{"formula": "Ga5Mo4Sr", "sg": "Pmmm", "xc": "ML-r2SCAN meta-GGA", "L*": 78.1}